- melt-quenched amorphous HfBOx (Hf:B = 95:5): ML-r2SCAN+rVV10 (remark: a learned potential made the glass) mean cation coordination number 6.32